| Formula | Symmetry | Case | Theory | Remark | Result |
|---|---|---|---|---|---|
| Zn0.625Mg0.375Se0.6875Te0.3125/AlSb on GaAs(110) | - | - | ML-HSE06+SOC | this method failed a lab check | electron barrier from the first layer into the second -0.20 eV |
| a-Ge0.12As0.26Se0.62 | - | - | ML-r2SCAN with HSE06's shift | a learned potential made the glass; this method failed a lab check | estimated Tauc gap 1.68 eV |
| SnHPO4 (tin(II) hydrogen phosphate) | P21/c, monoclinic | Cl on the O site | ML-r2SCAN+rVV10 with HSE06 band edges | further charges may be stable | transition level above valence band (+1/0) 2.58 eV |
| Rb3TlCl4 | P2/c, monoclinic | - | ML-r2SCAN+rVV10 | - | hole mass 4.8 m_e |
| C2/m NiPS3(001) on P-4m2 AlGaAs2(100) [zincblende (110)] | - | - | ML-r2SCAN+rVV10 | this method failed a lab check | work of separation 0.24 J/m² |
| junction between CdTe0.125S0.875 and Al0.5625In0.4375As on GaP(001) | - | - | ML-HSE06+SOC | this method failed a lab check | electron barrier from the first layer into the second 0.61 eV |
| Ti3In electrode on a-SiO2 | - | - | ML-r2SCAN | a learned potential made the glass; this method failed a lab check | effective work function 4.00 eV |
| CsCu(SO4)2 | R-3, rhombohedral | - | ML-r2SCAN+U | - | formation energy -1.42 eV/atom |
| LiV3O8 (lithium trivanadate) | Cc, monoclinic | neutral O vacancy defect, O-rich conditions | ML-r2SCAN | - | formation energy 1.93 eV |
| bilayer CoTeS3 | - | - | ML-r2SCAN+rVV10 | this method failed a lab check | work of separation 0.452 J/m² |
| Rb3NbTeS3 (101) surface | Pnma, orthorhombic | - | ML-r2SCAN+rVV10 | - | surface energy 0.28 J/m2 |
| NbCr2 contact on GaAs (001) | - | - | ML-r2SCAN | - | interface energy 0.74 J/m² |